Throughout this document, values are a machine-learned model's estimates of what the named functional would produce, not calculations or measurements. Some random noise has been added.

Method: ML-predicted r2SCAN+rVV10; property: work of separation; structure: an overlayer of Ti(0001) on rhombohedral trifluoride-type AlF3(10-10) with a sheet density of 4.2e14 F atoms per cm² at the buried interface (remark: this method failed a lab check: a work of adhesion's change between two substrates); value: 1.08 J/m2.
Entry for TiN(001)/zinc blende-type SiC(110) with H at an areal density of 8.4 nm^-2 between film and substrate (remark: not checked against measurements): ML-predicted r2SCAN relaxed work of separation (cost per unit area of detaching the film, with the impurity on the more favourable face) = 0.58 J/m².
Turning to NiAl(110) in contact with MgF2(110) (rutile structure) across an interface containing 12.6 F atoms per square nanometre (remark: not checked against measurements), the ML-predicted r2SCAN relaxed work of separation (impurity left on the energetically preferred surface) amounts to 0.13 J/m².
For an overlayer of Rh(001) on AlF3(10-10) (rhombohedral trifluoride structure) with Si at an areal density of 12.5 nm^-2 at the buried interface (remark: not checked against measurements), the work of separation (relaxed separated slabs minus the joined interface, per unit area, with the impurity on its preferred side) at the ML-predicted r2SCAN level of theory is 0.0 J/m2.
For the work of separation after relaxation for an overlayer of Na(110) on B-ended aluminium diboride-type TiB2(0001) with 1/2 ML of N at the buried interface (remark: this method has passed no lab check, and failed one on pairs that react), the ML-predicted r2SCAN+rVV10 value is about 2.6 J/m².
The impurity-modified work of separation that ML-predicted r2SCAN+rVV10 assigns to HfGeO4(112) (scheelite structure) coated with Pb(111), with N at an areal density of 4.7 nm^-2 at the boundary (remark: this method failed a lab check: a work of adhesion's change between two substrates) is 0.5 J/m².
The work of separation (relaxed, with the impurity staying on whichever surface gives the lower energy) for Cr(110) on Y2O3(110) (bixbyite structure) with N impurities at 2.5e14 cm⁻² trapped beneath the film (remark: not checked against measurements), according to ML-predicted r2SCAN, is 1.28 J/m².
